formula  space group  theory  remark  minimum lattice thermal conductivity κ_min [W/(m K)]
potassium tetrabromozincate  Pnma  ML-r²SCAN+rVV10  -  0.289
AgBiBa2F8  I422  ML-r²SCAN  -  0.615
Ta5Ge  Cmmm  ML-r²SCAN  probably metallic, and in good metals electrons carry most of the heat  0.692
Ca6NiIn2  P-62m  ML-r²SCAN  probably metallic, and in good metals electrons carry most of the heat  0.477
Sr5Co4Si  P4/mmm  ML-r²SCAN  probably metallic, and in good metals electrons carry most of the heat  0.454
Pd3RuPt2  P4/mmm  ML-r²SCAN  probably metallic, and in good metals electrons carry most of the heat  0.87
Lu9In9Si2O3  I-42m  ML-r²SCAN  probably metallic, and in good metals electrons carry most of the heat  0.588
CoMnB4  P6/mmm  ML-r²SCAN  probably metallic, and in good metals electrons carry most of the heat  2.79